Machine-learning estimates, not calculations

[ML-estimated HSE06] wurtzite GaN in P63mc, Li_Ga substitutional defect with Sb substituting for Ga as its nearest neighbour (remark: shallow levels aren't counted): E(+1/0) − E_VBM = 0.49 eV
[ML-estimated HSE06] monoclinic HfO2, vacancy of O next to interstitial Mn: binding energy of the complex formed via v_O(-2) + Mn_i(-1) → v_O–Mn_i(-3) = 1.08 eV
[ML-estimated HSE06] 4H-SiC, Ti on the Si sublattice and the Mg-on-C substitution side by side (remark: shallow levels aren't counted): ε(+2/+1) − E_V = 0.55 eV
[surrogate HSE06] zinc-blende GaP in F-43m, interstitial hydrogen next to an extra, interstitial lithium atom: binding energy for all-neutral constituents = 2.21 eV
[ML-predicted DFT-r2SCAN] ZrO2 in P21/c, #14, vanadium diffusing interstitially, monoclinic, q = +5: migration barrier = 2.01 eV
[ML-HSE06] hexagonal BN, nickel atom occupying a boron site paired with substitutional titanium on the boron sublattice: binding energy with the Fermi level at the conduction band's bottom = 0.19 eV
[ML-predicted HSE06] Hf0.5Zr0.5O2 in hafnia's polar orthorhombic form, with Hf and Zr in alternate (001) planes, As on O's site next to Cu on Hf's site: binding energy at E_F = mid-gap = 1.8 eV
[ML-HSE06] crystalline InGaZnO4, with Ga and Zn ordered in rows, Al_In-Cr_i pair: complex binding energy with E_F at the valence band's top = 0.51 eV
[surrogate HSE06] B3 AlAs, one Ta atom in place of a host Al atom and the Be_Al substitutional defect on neighbouring sites: charge-conserving binding energy for Be_Al(-1) + Ta_Al(+2) → Be_Al–Ta_Al(+1) = 0.67 eV
[ML-estimated HSE06] θ-Al2O3 in C2/m, one Hf atom in place of a host Al atom next to one W atom in place of a host Al atom (remark: shallow levels aren't counted): ε(0/-1) − E_V = 5.55 eV
[surrogate r2SCAN] HfSiO4 in I41/amd, -1 state of vacancy-mediated As_O (V_O partner), zircon-type: long-range migration barrier = 3.92 eV
[estimated r2SCAN] TiO2, W atom at an interstitial site with charge +4, rutile: diffusion barrier = 1.68 eV